Estimated by a model fitted to DFT

crystal & functional & remark & interface separation energy [J/m2] \\
\hline
hexagonal Ti$_2$InN(0001) deposited on trigonal CaCd$_2$P$_2$(0001) & surrogate r2SCAN+rVV10 & this method failed a lab check: work of separation & 2.4 \\
cubic ScB$_{12}$(110) deposited on tetragonal ZrSiS(001) & surrogate r2SCAN+rVV10 & - & 1.36 \\